Approximate values from a learned model for materials that may not exist.

BaNi6Ge4 (P-6m2, No. 187) by ML-r²SCAN → absorption of a small sphere in water (400 to 700 nm) 18.9 μm²/μm³
Zr3Zn3N (Fd-3m, No. 227) by ML-r²SCAN → absorption of a small sphere in water (400 to 700 nm) 16.8 μm²/μm³
Cr4AgC2As (P-6m2, No. 187) by ML-r²SCAN → absorption of a small sphere in water (400 to 700 nm) 14.8 μm²/μm³
Sr3Bi2O5S2 (I4/mmm) by ML-r²SCAN → absorption of a small sphere in water (400 to 700 nm) 5.74 μm²/μm³